Formula & Symmetry & Theory & Result \\
\hline
amorphous Se$_{0.64}$Si$_{0.14}$Te$_{0.14}$Ge$_{0.08}$ & - & an ML model of a learned potential & density 3.88 g/cm³ \\
Sr$_2$MoO$_5$ & P1, no. 1 & ML-r2SCAN+U & formation energy -2.75 eV/atom \\